Surrogate-model predictions for known or invented materials (not first-principles results).

Calculations on an amorphous SiO2/HfO2 stack with an oxide layer whose cations are 75% yttrium and 25% tungsten with ML-DFT-r2SCAN (remark: a learned potential made the glass; this method failed a lab check; the HfO2 is largely crystalline) yield a threshold shift of -0.298 V.
With ML-r2SCAN+rVV10, we obtain for amorphous WSiSe (atomic ratio W:Si:Se = 12:66:22) (remark: a learned potential made the glass) a formation energy of 0.01 eV/atom.
With ML-DFT-HSE06, we obtain for BaCu4O5 (P4/m) a predicted band gap of 2.78 eV.
Calculations on Pnma MoO3(100) on Fm-3m BaS(100), fit 2 with ML-r2SCAN+rVV10 (remark: this method failed a lab check) yield a work of separation of 0.46 J/m².
With ML-DFT-r2SCAN, we obtain for the (010) surface of Cu2V2O7 (copper pyrovanadate) (Fdd2) an ionization energy of 7.46 eV.
Calculations on Al10 Cu2 Ge1 Pt1 Sc4 (Pmmm) with ML-DFT-r2SCAN yield a predicted band gap of 0.00 eV.
With ML-r2SCAN+rVV10, we obtain for the rhombohedral Bi2Te3 (0001)/orthorhombic Si2N2O (010) interface (remark: this method failed a lab check) a work of separation of 0.42 J/m².
Calculations on the Sr-Pd-In compound Sr2PdIn3 (Cm) with ML-DFT-r2SCAN yield a predicted band gap of 0.00 eV.
Calculations on the β-AlxIn1−xGaO3 (x = 0.5)/β-(AlxGa1−x)2O3 (x = 0.375) heterojunction grown on β-Al0.5Ga1.5O3(010) with an ML model of a dielectric-dependent hybrid+SOC (remark: this method failed a lab check) yield an electron barrier from the first layer into the second of 0.98 eV.
With ML-DFT-r2SCAN, we obtain for a (100)-oriented Fe1 Sb1 Te1 surface (P2_1/c) (from the bulk band edges) an ionization energy of 4.86 eV.
Calculations on amorphous Si–Ba–O (30.3 at.% Si, 4.5 at.% Ba and 65.2 at.% O) with ML-r2SCAN+rVV10 (remark: a learned potential made the glass) yield a density of 2.76 g/cm³.
Calculations on Cu (110)/ML GeS with ML-r2SCAN+rVV10 yield a unrelaxed work of separation of 1.72 J/m².